Compound & Space group & System & Method & Remark & Result \\
\hline
Ca5Ir & Cmmm, orthorhombic & V_Ca migration, path: the easiest & ML-r²SCAN on a learned potential's paths & - & migration barrier 0.35 eV \\
LiCeTl3Sb2S8 & C2/m, monoclinic & - & ML-hybrid DFT (HSE06) & - & estimated band gap 0.93 eV \\
Nd3AuC & Pm-3m, cubic & - & ML-DFT (r2SCAN) & - & resistivity at 300 K 116 μΩ cm \\
a-Hf23Ge47As21Se9 & - & - & ML-r²SCAN+rVV10 & a learned potential made the glass & Young's modulus 74 GPa \\
ScGaP12N22 & P2_1, monoclinic & - & ML-r²SCANh & - & static dielectric constant 9.5 \\
Ca2CdAs2 & Cmc21 & interstitial Cd & ML-r²SCAN+rVV10 with HSE06 band edges & further charges may be stable & transition level above valence band (+1/0) 1.07 eV \\
Cu5Ge & P-62m, hexagonal & (21-30) face & ML-DFT (r2SCAN) & - & work function 4.57 eV \\
Ca2(OH)2IBr & Cm & - & ML-DFT (r2SCAN) & - & electron effective mass 0.39 m_e \\
ReSi3P3 & Pm, monoclinic & (011) face & ML-DFT (r2SCAN) & - & surface energy 1.27 J/m2 \\
Y3In & P6_3/mmc, hexagonal & (10-10) face & ML-DFT (LDA) & - & surface energy 1.10 J/m2 \\
ScRe2 deposited on c-BN (001) & - & - & ML-DFT (r2SCAN) & - & interface energy 3.30 J/m² \\
Rb2C2 & P-62m & Rb vacancy, in the growth that favours it most & ML-r²SCAN with HSE06 band edges & further charges may be stable & formation energy with Fermi level in mid gap 1.52 eV \\